Estimated by a model fitted to DFT

* alpha-calcium fluoride, potassium–oxygen defect pair (K_Ca–O_F): surrogate hybrid DFT (HSE06) (remark: shallow levels aren't counted) ε(1+/0) − E_v 1.62 eV
* magnesia, carbon–nickel defect pair (C_Mg–Niᵢ): surrogate hybrid DFT (HSE06) (remark: shallow levels aren't counted) ε(0/2-) − E_v 5.24 eV
* monoclinic hafnium dioxide (P2₁/c, No. 14), tungsten–beryllium defect pair (W_Hf–Beᵢ): surrogate hybrid DFT (HSE06) binding energy E_b (positive means attraction) for W_Hf (q = -1) + Beᵢ (q = -1) → (W_Hf-Beᵢ) (q = -2) 1.05 eV
* gallium(III) nitride, arsenic–phosphorus defect pair (As_Ga–P_N): ML-predicted hybrid DFT (HSE06) (remark: shallow levels aren't counted) ε(2+/0) − E_v 2.35 eV
* C (Fd-3m), Sb on C's site next to interstitial vanadium (V, which isn't a vacancy): ML-estimated hybrid DFT (HSE06) binding energy E_b (positive means attraction) for neutral defects 3.3 eV
* cuprite (dicopper oxide), hydrogen–lithium defect pair (Hᵢ–Liᵢ): ML-predicted hybrid DFT (HSE06) binding energy E_b (positive means attraction) for Hᵢ (q = 0) + Liᵢ (q = +1) → (Hᵢ-Liᵢ) (q = +1) 0.17 eV
* beta-gallia, vacancy–lithium defect pair (V_Ga–Liᵢ): estimated hybrid DFT (HSE06) (remark: shallow levels aren't counted) E_c − ε(0/1-) 2.85 eV
* IGZO (P2/m, No. 10), phosphorus–silicon defect pair (P_O–Si_In), alloy with ordered site occupancy: surrogate hybrid DFT (HSE06) binding energy E_b (positive means attraction) for P_O (q = +3) + Si_In (q = +1) → (P_O-Si_In) (q = +4) 0.24 eV
* rhombohedral lanthanum aluminum oxide, Pdᵢ diffusion, +2 charge state: surrogate DFT (r2SCAN) migration barrier 2.38 eV
* rutile titania, diffusion of titanium-site yttrium via titanium vacancies, -5 charge state: ML-hybrid DFT (HSE06) migration barrier 2.01 eV
* theta-aluminium oxide (C2/m, No. 12), sulfur–vacancy defect pair (S_O–V_Al): ML-hybrid DFT (HSE06) binding energy E_b (positive means attraction) for neutral defects 5.12 eV
* hexagonal germanium oxide, calcium–hafnium defect pair (Ca_Ge–Hf_Ge): ML-hybrid DFT (HSE06) (remark: shallow levels aren't counted) ε(0/1-) − E_v 2.53 eV
* aluminum nitride, iron–carbon defect pair (Fe_Al–Cᵢ): ML-predicted hybrid DFT (HSE06) binding energy E_b (positive means attraction) for Fe_Al (q = -1) + Cᵢ (q = 0) → (Fe_Al-Cᵢ) (q = -1) 1.32 eV
* zirconium orthosilicate (I4₁/amd, No. 141), selenium–cobalt defect pair (Se_O–Coᵢ): ML-estimated hybrid DFT (HSE06) binding energy E_b (positive means attraction) for Se_O (q = 0) + Coᵢ (q = 0) → (Se_O-Coᵢ) (q = 0) 0.45 eV
* germanium, phosphorus–zinc defect pair (P_Ge–Zn_Ge): estimated hybrid DFT (HSE06) binding energy E_b (positive means attraction) for E_F at the CBM 0.9 eV
* c-indium sesquioxide, rhenium–vacancy defect pair (Re_In–V_O): ML-predicted hybrid DFT (HSE06) binding energy E_b (positive means attraction) for Re_In (q = +4) + V_O (q = +2) → (Re_In-V_O) (q = +6) -2.4 eV
* zinc-blende SiGe (F-43m), interstitial Cu next to interstitial F, an ordered alloy: ML-predicted hybrid DFT (HSE06) binding energy E_b (positive means attraction) for neutral defects 1.66 eV
* HZO (Pc, No. 7), silicon–zinc defect pair (Si_Zr–Zn_Hf), alloy with ordered site occupancy: ML-estimated hybrid DFT (HSE06) binding energy E_b (positive means attraction) for neutral defects 1.01 eV
* beta-silicon carbide, nitrogen–iron defect pair (N_C–Feᵢ): ML-hybrid DFT (HSE06) binding energy E_b (positive means attraction) for N_C (q = +1) + Feᵢ (q = +1) → (N_C-Feᵢ) (q = +2) -0.47 eV
* beta-Si3N4 (P63/m), Si on N's site next to interstitial Cr: ML-estimated hybrid DFT (HSE06) binding energy E_b (positive means attraction) for Si_N (q = -1) + Crᵢ (q = -1) → (Si_N-Crᵢ) (q = -2) 0.88 eV
* silicon, lithium–silicon defect pair (Liᵢ–Siᵢ): estimated hybrid DFT (HSE06) binding energy E_b (positive means attraction) for E_F at the VBM -0.4 eV
* bromellite (beryllia), calcium–carbon defect pair (Ca_Be–Cᵢ): estimated hybrid DFT (HSE06) binding energy E_b (positive means attraction) for Ca_Be (q = 0) + Cᵢ (q = +2) → (Ca_Be-Cᵢ) (q = +2) 0.65 eV
* hexagonal lanthanum(III) oxide (P-3m1, No. 164), fluorine–strontium defect pair (F_O–Sr_La): ML-estimated hybrid DFT (HSE06) (remark: shallow levels aren't counted) ε(1+/0) − E_v 0.45 eV
* zinc-blende GaP (F-43m), C on Ga's site next to C on P's site: ML-hybrid DFT (HSE06) binding energy E_b (positive means attraction) for C_Ga (q = +1) + C_P (q = -1) → (C_Ga-C_P) (q = 0) 0.79 eV
* cubic BAs, Zn incorporated on the B sublattice complexed with N incorporated on the As sublattice: ML-estimated hybrid DFT (HSE06) (remark: shallow levels aren't counted) ε(1+/1-) − E_v 0.1 eV
* monoclinic zirconium oxide, iron–vacancy defect pair (Fe_Zr–V_Zr): ML-hybrid DFT (HSE06) (remark: shallow levels aren't counted) E_c − ε(0/1-) 3.92 eV
* WC-type tantalum mononitride, diffusion of tantalum-site iodine via tantalum vacancies: surrogate DFT (r2SCAN) migration barrier 3.77 eV
* 2H-tungsten diselenide, magnesium–vacancy defect pair (Mg_W–V_W): surrogate hybrid DFT (HSE06) (remark: shallow levels aren't counted) ε(1-/2-) − E_v 0.81 eV
* HfSiO4 (I41/amd), Mg on Hf's site next to N on O's site: estimated hybrid DFT (HSE06) binding energy E_b (positive means attraction) for E_F at midgap -0.85 eV
* zinc-blende ZnSe (F-43m), P on Zn's site next to Zn on Se's site: ML-estimated hybrid DFT (HSE06) (remark: shallow levels aren't counted) ε(0/1-) − E_v 1.92 eV
* h-boron nitride, aluminum–phosphorus defect pair (Al_B–P_N): ML-estimated hybrid DFT (HSE06) (remark: shallow levels aren't counted) ε(0/2-) − E_v 4.71 eV
* wurtzite ZnO (P63mc), Ag on Zn's site next to interstitial F: surrogate hybrid DFT (HSE06) binding energy E_b (positive means attraction) for E_F at midgap 0.42 eV